{"formula": "non-crystalline Ba₄₄Se₄₇S₉", "xc": "ML-r2SCAN", "remark": "a learned potential made the glass", "static dielectric constant ε_0": 16.0}
{"formula": "amorphous Al₂O₃ with a crystalline Mo₃Nb overlayer", "xc": "ML-r2SCAN", "remark": "a learned potential made the glass", "unrelaxed work of separation [J/m^2]": 2.32}
{"formula": "amorphous Co53B22W25", "xc": "ML-r2SCAN", "remark": "a learned potential made the glass", "energy of formation [eV atom⁻¹]": 0.10}
{"formula": "ScAl₃C₃ (scandium aluminum carbide)", "sg": "#62", "case": "(011) surface plane", "xc": "ML-r2SCAN+rVV10", "ionisation energy [eV]": 4.16}
{"formula": "MnFeIn2O6", "sg": "R3m", "xc": "ML-r2SCAN+U", "effective hole mass [m0]": 2.52}
{"formula": "non-crystalline 40.2HfO₂–18.3Al₂O₃–26BaO–15.4WO₃ (mol%)", "xc": "ML-r2SCAN+rVV10", "remark": "a learned potential made the glass", "energy of formation [eV atom⁻¹]": -3.28}
{"formula": "Co-Pd-Cu compound CoPd₃Cu₂", "sg": "#123", "xc": "ML-r2SCAN", "heat of formation [eV atom⁻¹]": -0.06}
{"formula": "MgCd2WO6", "sg": "R3", "case": "at 300 K", "xc": "ML-r2SCAN", "lattice thermal conductivity without isotope scattering [W/(m·K)]": 3.3}
{"formula": "Ti4Ni5Cu", "sg": "P4/mmm", "xc": "ML-r2SCAN", "ρ(300 K) [micro-ohm cm]": 40.6}
{"formula": "MnB on AlN(0001)", "xc": "ML-r2SCAN", "interfacial energy γ [J/m^2]": 3.82}
{"formula": "non-crystalline 79.5SiO₂–14.5La₂O₃–6Al₂O₃ (mol%)", "xc": "ML-r2SCAN", "remark": "a learned potential made the glass", "ΔE_f [eV atom⁻¹]": -3.14}
{"formula": "Ni₂Si deposited on 4H-SiC(0001)", "xc": "ML-r2SCAN with HSE06 band edges", "remark": "this method failed a lab check", "n-type Schottky barrier height [eV]": 1.54}
{"formula": "Pd-Mg-Al compound Pd₃Mg₃Al", "sg": "#166", "xc": "ML-r2SCAN", "shear elastic modulus [GPa]": 35.9}
{"formula": "CaSc2AlGeN13", "sg": "Pnnm", "xc": "ML-r2SCAN", "heat of formation [eV atom⁻¹]": -0.55}
{"formula": "La3CdInS7", "sg": "P63", "xc": "ML-HSE06", "high-frequency dielectric constant ε_∞": 6.29}
{"formula": "non-crystalline As₂₀In₇Se₇₃", "xc": "ML-r2SCAN+rVV10", "remark": "a learned potential made the glass", "Young's modulus E [GPa]": 16.0}
{"formula": "C₁₆H₁₆N₂O₁₀Zn", "sg": "#1", "xc": "ML-r2SCAN+rVV10", "effective hole mass [m0]": 11.1}
{"formula": "Na₃Al₃S₁₀ (sodium aluminum sulfide)", "sg": "#2", "xc": "ML-r2SCAN", "predicted energy band gap [eV]": 2.68}
{"formula": "Cmcm NbB(010)/P4₂/mnm MnF₂(100)", "xc": "ML-r2SCAN+rVV10", "remark": "this method failed a lab check", "work per unit area to separate the interface into two free surfaces [J/m^2]": 1.89}
{"formula": "Li₅Si₃ (lithium silicide)", "sg": "#107", "xc": "ML-r2SCAN", "predicted energy band gap [eV]": 0.00}
{"formula": "interface of In₀.₁₈₇₅Al₀.₀₆₂₅Ga₀.₇₅As with AlGaP (37.5% Al), pseudomorphic on GaP(001)", "xc": "ML-HSE06 with spin–orbit coupling", "remark": "this method failed a lab check", "barrier height for electrons going from In₀.₁₈₇₅Al₀.₀₆₂₅Ga₀.₇₅As to Al₀.₃₇₅Ga₀.₆₂₅P [eV]": 0.05}
{"formula": "P63mc KSnAs(10-10) on F-43m GaAs(110)", "xc": "ML-r2SCAN+rVV10", "remark": "this method failed a lab check", "work per unit area to separate the interface into two free surfaces [J/m^2]": 0.52}
{"formula": "CaYBiSe₄ (calcium yttrium bismuth selenide)", "sg": "#10", "xc": "ML-HSE06", "high-frequency dielectric constant ε_∞": 7.32}
{"formula": "CoVTe2", "sg": "P-3m1", "case": "(01-13) surface", "xc": "ML-r2SCAN", "work function [eV]": 4.63}